Surrogate-model predictions

{"formula": "orthorhombic LaAsTe(001)/monoclinic NdS₂(010) junction", "xc": "ML-r2SCAN+rVV10", "work per unit area to separate the interface into two free surfaces [J m⁻²]": 1.1}
{"formula": "orthorhombic Ca₃SiO(100)/B1 NaI(100) junction", "xc": "ML-r2SCAN+rVV10", "work per unit area to separate the interface into two free surfaces [J m⁻²]": 0.4}
{"formula": "body-centered cubic K(110)/trigonal CaMg₂As₂(0001) junction", "xc": "ML-r2SCAN+rVV10", "remark": "this method failed a lab check: work of separation", "work per unit area to separate the interface into two free surfaces [J m⁻²]": 0.3}
{"formula": "monoclinic Pt₆Si₅(001)/α-W(100) junction", "xc": "ML-r2SCAN+rVV10", "work per unit area to separate the interface into two free surfaces [J m⁻²]": 5}
{"formula": "rhombohedral Y₂C(101̄4)/rhombohedral Bi(011̄2) junction", "xc": "ML-r2SCAN+rVV10", "work per unit area to separate the interface into two free surfaces [J m⁻²]": 1.5}
{"formula": "cubic BaNbO₃(100)/rhombohedral AgScO₂(011̄2) junction", "xc": "ML-r2SCAN+rVV10", "remark": "this method failed a lab check: work of separation", "work per unit area to separate the interface into two free surfaces [J m⁻²]": 1.4}
{"formula": "monoclinic Pt₆Si₅(001)/NaCl-type LaBi(100) junction", "xc": "ML-r2SCAN+rVV10", "work per unit area to separate the interface into two free surfaces [J m⁻²]": 1.8}
{"formula": "rhombohedral Ni₃Se₂(101̄1)/hexagonal VB₂(101̄2) junction", "xc": "ML-r2SCAN+rVV10", "work per unit area to separate the interface into two free surfaces [J m⁻²]": 2.7}